Properties predicted by machine learning for known or invented materials (not calculations):

ML-r²SCAN run on tetragonal CuHgF4 (I4/mcm) finished: conduction-band effective mass = 0.61 m₀
ML-r2SCAN+rVV10 run on orthorhombic RbNa2TeCl (Cmcm) finished: conduction-band effective mass = 0.31 m₀
ML-r²SCAN run on orthorhombic Na3IrH6 (Pnma) finished: conduction-band effective mass = 0.68 m₀
ML-r2SCAN+rVV10 run on triclinic BeSi2Sb2 (P1) finished: conduction-band effective mass = 0.35 m₀
ML-r2SCAN+U run on triclinic Ca3F8·2H2O (P-1) finished: conduction-band effective mass = 0.79 m₀
ML-r2SCAN+U+rVV10 run on NpF5 (C2/m) finished: conduction-band effective mass = 18.3 m₀
ML-r2SCAN+U run on rhombohedral Zn2FeAsO6 (R3) finished: conduction-band effective mass = 9.6 m₀
ML-r2SCAN+U run on Ga3Si4NiAu4F24 (P4/mmm) finished: conduction-band effective mass = 2.43 m₀
ML-r2SCAN+U run on tetragonal BaLaCrO4 (I4mm) finished: conduction-band effective mass = 0.69 m₀
ML-r2SCAN+rVV10 run on monoclinic K3PaSn2S6 (C2/m) finished: conduction-band effective mass = 21.5 m₀
ML-r²SCAN run on orthorhombic GeTe2F12 (Pnnm) finished: conduction-band effective mass = 1.53 m₀
ML-r²SCAN run on K4SeO5 (I4) finished: conduction-band effective mass = 0.63 m₀
ML-r2SCAN+rVV10 run on triclinic RbTl3Br6 (P-1) finished: conduction-band effective mass = 1.44 m₀
ML-r2SCAN+rVV10 run on tetragonal Sr(OH)Cl·2H2O (P4/nmm) finished: conduction-band effective mass = 0.47 m₀
ML-r2SCAN+U run on monoclinic Mn4W2O9 (C2/c) finished: conduction-band effective mass = 3.5 m₀
ML-r2SCAN+rVV10 run on Sr2SnGeTe4 (P2/m) finished: conduction-band effective mass = 0.250 m₀
ML-r2SCAN+rVV10 run on monoclinic Mn2Hf3S8 (C2/m) finished: conduction-band effective mass = 0.61 m₀
ML-r2SCAN+rVV10 run on monoclinic C12H16N4O6S (P21) finished: conduction-band effective mass = 9.1 m₀
ML-r2SCAN+rVV10 run on monoclinic Ag(O2)2F (C2/m) finished: conduction-band effective mass = 3.1 m₀
ML-r²SCAN run on monoclinic LiInGe2O6 (C2/c) finished: conduction-band effective mass = 0.36 m₀
ML-r2SCAN+rVV10 run on hexagonal calcium bromide (P63/m) finished: conduction-band effective mass = 0.77 m₀
ML-r2SCAN+rVV10 run on hexagonal RbNpSe2 (P63/mmc) finished: conduction-band effective mass = 0.47 m₀
ML-r²SCAN run on rhombohedral Ca4LaH4C2N5 (R3) finished: conduction-band effective mass = 1.87 m₀
ML-r2SCAN+U run on monoclinic Ba3Cu5MnTi7O24 (Cm) finished: conduction-band effective mass = 7.2 m₀
ML-r²SCAN run on triclinic Ac4Hf2Mg2Bi2S2O13 (P-1) finished: conduction-band effective mass = 0.59 m₀
ML-r²SCAN run on triclinic CrIn6MoO15 (P-1) finished: conduction-band effective mass = 7.2 m₀
ML-r2SCAN+U run on monoclinic LiBa2PuO6 (C2/m) finished: conduction-band effective mass = 15.1 m₀
ML-r²SCAN run on monoclinic Rb2CaCu2SiO6 (C2/m) finished: conduction-band effective mass = 3.3 m₀
ML-r²SCAN run on monoclinic Cu3O2Br2 (P21/c) finished: conduction-band effective mass = 7.9 m₀
ML-r²SCAN run on BaPdF6 (R-3m) finished: conduction-band effective mass = 2.63 m₀
ML-r2SCAN+U run on Lu3VCr4O10 (R-3m) finished: conduction-band effective mass = 1.59 m₀
ML-r2SCAN+U+rVV10 run on monoclinic CsMnInBr4 (P21/m) finished: conduction-band effective mass = 1.01 m₀